Learned estimates of DFT results for materials that may not exist:

magnetoplumbite-type PbGa12O19
functional: ML-DFT (r2SCAN)
bulk modulus B_0: 195 GPa

In0.375Al0.1875Ga0.4375As/In0.6875Ga0.3125As0.1875P0.8125 heterojunction, (001) orientation, at the in-plane lattice constant of InP
functional: ML-HSE06 with spin–orbit coupling
remark: this method failed a lab check
barrier height for electrons going from In0.375Al0.1875Ga0.4375As to In0.6875Ga0.3125As0.1875P0.8125: 0.05 eV

β-WP2(111) on bcc Li(111)
functional: ML-r²SCAN+rVV10
remark: this method failed a lab check
ideal work of separation (W_sep): 2.43 J m-2

hexagonal Hf(0001)/tetragonal Ba4As2O(001) interface
functional: ML-r²SCAN+rVV10 with HSE06 band edges
remark: this method failed a lab check
n-type Schottky barrier: -0.14 eV

amorphous As53Bi16S25Se6
functional: ML-r²SCAN+D3
remark: a learned potential made the glass
formation energy: -0.04 eV/atom

Hf-Al-O-N glass (cation ratio Hf:Al = 87:13, N/(N+O) = 0.05)
functional: ML-r²SCAN+rVV10
remark: a learned potential made the glass
formation energy: -3.56 eV/atom

neodymium osmium phosphide (NdOs4P12) [Im-3]
functional: ML-DFT (r2SCAN)
formation enthalpy: -0.65 eV/atom

Ca3In8 [C2/m], (010) surface
functional: ML-RPBE
E_ads of CO (RPBE): -0.39 eV

Al(111) bonded to thortveitite-structured Sc2Si2O7(111)
functional: ML-r²SCAN+rVV10 with HSE06 band edges
n-type Schottky barrier: 1.59 eV

amorphous Ta68W29Zn3 oxide
functional: ML-r²SCAN+rVV10
remark: a learned potential made the glass
formation energy: -2.74 eV/atom

AlSiScOx glass (Al:Si:Sc = 64:24:12)
functional: an ML model of a learned potential
volumetric mass density: 2.84 g/cc

Ru4Pt4Sm intermetallic [I4/mmm]
functional: ML-DFT (r2SCAN)
remark: 4f levels left out
estimated band gap: 0.00 eV

monoclinic HfSe3(001) on cubic ZnAl2O4(110)
functional: ML-r²SCAN+rVV10
remark: this method failed a lab check
ideal work of separation (W_sep): 0.36 J m-2

CaIrPdGa intermetallic [P6_3/mmc]
functional: ML-DFT (r2SCAN)
bare plasma frequency ω_pl: 4.55 eV

orthorhombic InGaN2(110) [wurtzite (10-10)] on top of rhombohedral CdCN2(01-12)
functional: ML-r²SCAN+rVV10 with HSE06 band edges
barrier height for holes going from InGaN2 to CdCN2: 0.08 eV

Ag2GaAlS4 [Pc]
functional: ML-hybrid DFT (HSE06)
estimated band gap: 2.86 eV

Sc2CoCu intermetallic [Fm-3m]
functional: ML-DFT (r2SCAN)
resistivity ρ at 300 K: 15.9 uOhm cm

zinc manganese chloride (ZnMnCl6) [P-31c]
functional: ML-r²SCAN+rVV10
estimated band gap: 1.44 eV

ML h-BN on a Bi(0001) electrode
functional: ML-r²SCAN+rVV10 with HSE06 band edges
remark: this method failed a lab check
n-type Schottky barrier: 2.83 eV

Ni(001) bonded to rutile-structured ZnF2(110)
functional: ML-r²SCAN+rVV10
remark: this method failed a lab check
separation work: 1.00 J m-2

NdYCl3 [C2/m]
functional: ML-r²SCAN+rVV10
modulus of elasticity in shear: 17.6 GPa

calcium magnesium telluride (CaMgTe2) [Pmmn]
functional: ML-G0W0 with spin-orbit coupling
estimated band gap: 2.70 eV

zinc manganese hafnium oxide (ZnMnHf2O6) [R3], (0001) face
functional: ML-DFT (r2SCAN)
surface energy γ: 0.78 J m-2

hexagonal PtSn(10-10) on trigonal SiO2(10-10)
functional: ML-r²SCAN+rVV10
remark: this method failed a lab check
ideal work of separation (W_sep): 1.68 J m-2